Surrogate-model predictions

With ML-predicted r2SCAN+rVV10, we obtain for 3C-Ag(110) deposited on orthorhombic ScSi(010) a work of separation of 2.29 J/m².
With ML-predicted r2SCAN+rVV10, we obtain for tetragonal ThOSe(001) deposited on orthorhombic Sb2S3(100) a work of separation of 0.22 J/m².
Calculations on rhombohedral Bi2Se3(0001) deposited on trigonal SrMg2Sb2(0001) with ML-predicted r2SCAN+rVV10 yield a work of separation of 0.41 J/m².
With ML-predicted r2SCAN+rVV10, we obtain for pyrochlore-type La2Zr2O7(110) deposited on sulvanite-type Cu3VSe4(110) a work of separation of 0.73 J/m².
With ML-predicted r2SCAN+rVV10, we obtain for cubic LaSe(100) deposited on orthorhombic V3B4(110) a work of separation of 2.21 J/m².
Calculations on D019 Ti3Al(0001) deposited on tetragonal CuInS2(103) with ML-predicted r2SCAN+rVV10 (remark: this method failed a lab check: work of separation) yield a work of separation of 3.06 J/m².
With ML-predicted r2SCAN+rVV10, we obtain for orthorhombic GeS(001) deposited on cubic Rb2Te(110) a work of separation of 0.43 J/m².
With ML-predicted r2SCAN+rVV10, we obtain for CuAu-type NbIr(100) deposited on tetragonal Hf3Te2(001) a work of separation of 2.06 J/m².
Calculations on Pd(001) on WSi2(101) (molybdenum disilicide structure) with ML-predicted r2SCAN+rVV10 (remark: this method has passed no lab check, and failed one on pairs that react) yield a work of separation of 4.3 J/m².
Calculations on monoclinic AlNbO4(001) deposited on trigonal ZrS2(0001) with ML-predicted r2SCAN+rVV10 yield a work of separation of 0.26 J/m².
Calculations on TiSi2(021) [Cmcm] deposited on rhombohedral LaCuO2(01-12) with ML-predicted r2SCAN+rVV10 (remark: this method failed a lab check: work of separation) yield a work of separation of 1.44 J/m².
Calculations on orthorhombic YGe(010) deposited on tetragonal Sn(100) with ML-predicted r2SCAN+rVV10 yield a work of separation of 1.58 J/m².
Calculations on hexagonal Zr5Si3(10-10) deposited on rutile-type RuO2(100) with ML-predicted r2SCAN+rVV10 yield a work of separation of 5.97 J/m².
Calculations on cubic Ir(110) deposited on MgCu2-type YPt2(100) with ML-predicted r2SCAN+rVV10 yield a work of separation of 4.54 J/m².
Calculations on monoclinic Pt6Si5(001) deposited on monoclinic ZnV2O6(001) with ML-predicted r2SCAN+rVV10 (remark: this method failed a lab check: work of separation) yield a work of separation of 0.91 J/m².
Calculations on the Li(110)/B-ended HfB2(0001) interface with ML-predicted r2SCAN+rVV10 (remark: this method has passed no lab check, and failed one on pairs that react) yield a work of separation of 4.31 J/m².